Estimated by a model fitted to DFT

We ran ML-r2SCAN+rVV10 on hexagonal MoSe₂(0001) covered by hexagonal Pt₂B(0001) (remark: this method failed a lab check: work of separation) and found that its work of separation (WoS) is 0.91 J/m^2.
When orthorhombic Sn₂S₃(101) covered by trigonal Ni₂In₃(0001) is calculated with ML-r2SCAN+rVV10 (remark: this method failed a lab check: work of separation), the work of separation (WoS) is 0.75 J/m^2.
When Fm-3m TbAs(100) on P63/mmc Ti3AlC2(0001) is calculated with ML-r2SCAN+rVV10, the work of separation (WoS) is 2.53 J/m^2.
We ran ML-r2SCAN+rVV10 on cubic PtAs₂(100) covered by cubic Ir(100) (remark: this method failed a lab check: work of separation) and found that its work of separation (WoS) is 3.43 J/m^2.